Estimates from a network trained on simulations for materials that may not exist (not simulated directly)

crystal & symmetry & method & Young's modulus [GPa] \\
\hline
MgEr2S4 & No. 12 & ML-DFT (r2SCAN) & 93 \\
Ba4Nb2TeO12 & R3m & ML-DFT (r2SCAN) & 141 \\
Ba2La8Al2BiO3Po & No. 65 & ML-r2SCAN+rVV10 & 75 \\
Ba4AlCu3Pt3Au & No. 119 & ML-DFT (r2SCAN) & 47.5 \\